About these data: all values are estimated by a machine-learned model of the named method and are neither calculated nor measured. Some random noise has been added.

Note that the estimated HSE06 neutral complex binding energy for wurtzite ZnO with one B atom in an interstitial position sitting right next to one Sb atom in place of a host O atom is 1.3 eV.
Here the relaxed interfacial work of separation for Pd(111) bonded to Ti-ended aluminium diboride-type TiB2(0001) with 3.6e14 atoms/cm² of O in between (remark: this method has passed no lab check, and failed one on pairs that react) is given by estimated r2SCAN+rVV10 as 3.69 J/m².
Our estimated HSE06 estimate of the stepwise interstitial binding energy for a monovacancy with three B substituted in its first shell in germanium with a single O interstitial attached (remark: all defects neutral) is 2.5 eV.
The estimated r2SCAN prediction for the interfacial dopant segregation energy of one Al atom in place of a host Si atom sitting between the Ca5Ge3 film and the Si(001) surface (remark: an idealized interface) is -1.2 eV.
For the complex binding energy (sum of the two neutral formation energies minus that of the neutral pair) of F on the Si sublattice paired with C occupying one Si site at nearest-neighbour distance in SiGe, estimated HSE06 yields 0.22 eV.
Within the estimated r2SCAN approximation, the relaxed work of separation (cost per unit area of detaching the film, with the impurity on the more favourable face) for Ir(111) deposited over 1/3 ML of B on OsO2(110) (rutile structure) (remark: not checked against measurements) takes the value 2.7 J/m2.
Note on the first-neighbour pair formed by an empty Si lattice site and substitutional Mo on the Hf site in HfSiO4 (I41/amd): binding energy (energy released when two neutral defects form a neutral pair) with estimated HSE06 is about 3.01 eV.
The estimated r2SCAN work of separation (relaxed separated slabs minus the joined interface, per unit area, with the impurity on its preferred side) for Sn(100) deposited over S at an areal density of 5.5 nm^-2 on wolframite-type ZnWO4(010) (remark: not checked against measurements) is 0.1 J/m2.
Checked the estimated r2SCAN segregation energy for P substituting for Ge at the buried interface of ZrSi-covered Ge(110) (remark: an idealized interface) and got -1.5 eV.
Estimated pairing energy (isolated neutral defects minus neutral pair, positive if bound) for a complex of a single vanadium interstitial and a single Se atom replacing Sb at nearest-neighbour separation in GaSb (estimated HSE06): 0.45 eV.
The table lists the estimated HSE06 pair binding energy for the 1NN complex of interstitial Cl with the Ni interstitial in bixbyite In2O3 (remark: all defects neutral) as 3.2 eV.
Entry for the vanadium interstitial bound to a vacancy whose nearest neighbours include four Ga in Ge: estimated HSE06 interstitial trapping energy (energy before capture minus energy after, neutral charge states throughout) = 2.37 eV.
Q: What is the estimated HSE06 binding energy (cost of moving the two defects far apart, all species neutral) for a single Co interstitial and a single O atom replacing Si side by side in SiGe, ordered as zinc blende (the real alloy is random)? A: 1.3 eV.
Using estimated r2SCAN, we find that the segregation energy per atom (most stable interface position minus a position inside the semiconductor) for the Mg (hcp)/Si(110) heterointerface hosting an extra Co atom between lattice sites (remark: an idealized interface) is about -1.4 eV.
The estimated r2SCAN data give the segregation energy (energy change on moving the dopant from inside the semiconductor to its most stable interface site) for the Hf/Ge(001) interface with interstitial Ti (remark: an idealized interface) as -3.5 eV.
Estimated HSE06 predicts the association energy (energy released on pairing, with all species neutral) for a single Sc interstitial and Mo at an interstitial site on neighbouring sites in TiO2 (I41/amd) to be 0.4 eV.
Using estimated r2SCAN, we find that the segregation energy (best interface site versus semiconductor bulk, negative values favour pile-up) for one Hf atom in an interstitial position at the amorphous La0.6Al0.4O1.5/Ge(001) interface (remark: an idealized interface; a learned potential made the glass) is -6.09 eV.
Estimated r2SCAN+rVV10 predicts the interfacial work of separation for rock salt-type HfN(110) covered first with H at 1/3 monolayer coverage and then with W(110) (remark: this method has passed no lab check, and failed one on pairs that react) to be 3.0 J/m2.
